# Predictions of a model fitted to DFT for real and hypothetical materials (not calculations)

compound, space group, method, universal elastic anisotropy index
B2 S4 Zn1, I-4, ML-r²SCAN, 0.7
Al2 B2 La3, P6/mmm, ML-r²SCAN, 0.7
As9 K2 Na3 Si7 Zn3, Pmc21, ML-r²SCAN, 0.5
Co1 Pd2 Ti1, P4/mmm, ML-r²SCAN, 0.6
Sb3 Sc1 Se6, Pmc21, ML-r2SCAN+rVV10, 1.8
Cu1 Eu3 Sr2 Zn2, I4/mmm, ML-r²SCAN, 0.21
Pd2 Rh3 Ti4, C2/m, ML-r²SCAN, 1.7
Ga1 Mg3 Pt8 S16, R3m, ML-r²SCAN, 0.5
Ir1 Sc1 Si3, I4mm, ML-r²SCAN, 0.15
Bi1 Ni1 Rh4, C2/m, ML-r²SCAN, 0.9
Ca2TiO4, P21/c, ML-r²SCAN, 0.6
LaPd5RhAs2, P4/mmm, ML-r²SCAN, 0.6
Co1 Ga3 Ir2 Sr2 Zr2, C222, ML-r²SCAN, 0.6
Cr3 Fe2 In1 Se8, Cm, ML-r²SCAN, 0.4
La3RhPd, P1, ML-r²SCAN, 0.7
O6 Sm1 Te1 Tl1, P21212, ML-r2SCAN+rVV10, 0.3